Properties predicted by machine learning for possibly hypothetical materials (not calculations):

Crystal, Theory, Remark, Result
a-Sr0.44La0.38Si0.18O1.37, ML-DFT (r2SCAN), a learned potential made the glass, formation energy -3.28 eV/atom
iridium(111)/hafnium disulfide monolayer contact, ML-r2SCAN+rVV10 with HSE06 band edges, this method failed a lab check, φ_Bn 0.58 eV